Approximate values from a learned model for real and hypothetical materials (not calculations).

ML-DFT (r2SCAN) run on triclinic Sr6Al2Zn3Fe6Cu3Pt14 in P1 finished: width of hyperbolic range = 0.000 eV
ML-DFT (r2SCAN) run on Y3NiPd2 in P4/mmm finished: width of hyperbolic range = 0.000 eV
ML-DFT (r2SCAN) run on rhombohedral Ce2ZrZn12Co4Pd2 in R3m finished: width of hyperbolic range = 0.000 eV
ML-DFT (r2SCAN) run on tetragonal NaMg4BPdPt4 in P4/n finished: width of hyperbolic range = 0.000 eV
ML-DFT (r2SCAN) run on tetragonal Sr5CuZn4 in P4/mmm finished: width of hyperbolic range = 0.000 eV
ML-DFT (r2SCAN) run on AlTi2Ni4Ge4 in P31m finished: width of hyperbolic range = 0.000 eV
ML-DFT (r2SCAN) run on tetragonal Mg2Ti6AlCu in P42 finished: width of hyperbolic range = 0.000 eV
ML-DFT (r2SCAN) run on TaNb2Pd8 in C2/m finished: width of hyperbolic range = 0.000 eV
ML-DFT (r2SCAN) run on orthorhombic NiAl5Ga6 in Cmmm finished: width of hyperbolic range = 0.000 eV
ML-DFT (r2SCAN) run on monoclinic BaRh9Zn3 in C2/m finished: width of hyperbolic range = 0.000 eV
ML-DFT (r2SCAN) run on Nb6Ta2V in P4/mmm finished: width of hyperbolic range = 0.000 eV
ML-r²SCAN+rVV10 run on Eu4GaAs4 in P42/nmc finished: width of hyperbolic range = 0.000 eV
ML-DFT (r2SCAN) run on hexagonal Mg2AuAl in P63/mmc finished: width of hyperbolic range = 0.188 eV
ML-DFT (r2SCAN) run on Ca3Cu2Sn7 in Cmmm finished: width of hyperbolic range = 0.000 eV
ML-DFT (r2SCAN) run on LaIr2GaSn in P4/nmm finished: width of hyperbolic range = 0.000 eV
ML-DFT (r2SCAN) run on MnRhIr6 in P4/mmm finished: width of hyperbolic range = 0.000 eV
ML-DFT (r2SCAN) run on orthorhombic Sr4MgAl8Ag3Ir8 in Immm finished: width of hyperbolic range = 0.000 eV
ML-DFT (r2SCAN) run on monoclinic MgSc3Zn18Ni6 in C2/m finished: width of hyperbolic range = 0.000 eV
ML-DFT (r2SCAN) run on tetragonal Sc14Ta3In2Fe8Mo21 in P4/mmm finished: width of hyperbolic range = 0.000 eV
ML-r²SCAN+rVV10 run on Pt2Sb3Te in P-3m1 finished: width of hyperbolic range = 0.000 eV
ML-DFT (r2SCAN) run on hexagonal Ba3La2In2GaPd10 in P-6 finished: width of hyperbolic range = 0.000 eV
ML-r²SCAN+rVV10 run on orthorhombic Rb3BeCu2Te6 in Immm finished: width of hyperbolic range = 0.964 eV
ML-DFT (r2SCAN) run on Sc2W2Si2Te in C2/m finished: width of hyperbolic range = 0.000 eV
ML-DFT (r2SCAN) run on orthorhombic TaF6Mo5 in Immm finished: width of hyperbolic range = 0.233 eV
ML-DFT (r2SCAN) run on hexagonal hafnium carbide in P63/mmc finished: width of hyperbolic range = 0.000 eV
ML-r²SCAN+rVV10 run on Sc2RhC in P4/mmm finished: width of hyperbolic range = 0.000 eV
ML-DFT (r2SCAN) run on Pd5SiGa in P4/mmm finished: width of hyperbolic range = 0.000 eV
ML-DFT (r2SCAN) run on tetragonal HfVFe6 in P4/mmm finished: width of hyperbolic range = 0.000 eV
ML-DFT (r2SCAN) run on SrScZn4 in P6/mmm finished: width of hyperbolic range = 0.000 eV
ML-DFT (r2SCAN) run on Ba3Ag3Al in C2/m finished: width of hyperbolic range = 0.000 eV
ML-DFT (r2SCAN) run on orthorhombic Nd2Ni2In in Cmmm finished: width of hyperbolic range = 0.000 eV
ML-DFT (r2SCAN) run on monoclinic Ba2CoIr4Ru2Pt in Cm finished: width of hyperbolic range = 0.000 eV